These calculated values have been blurred a little, so none is exact

Formula & Symmetry & Case & Theory & Remark & Result \\
\hline
HfO2 & Pca21 & Si on Hf's site next to Sr on Hf's site & approximate HSE & some electrons of Si_Hf–Sr_Hf(-4) may be the host's own & transition level above valence band (-2/-4) 5.64 eV \\
4H-silicon carbide & No. 186 & vacancy-mediated Al diffusion on the Si sublattice, -1 charge state, unpaired electrons: 2 & approximate r²SCAN & - & migration barrier (within the (0 0 1) plane) 5.12 eV \\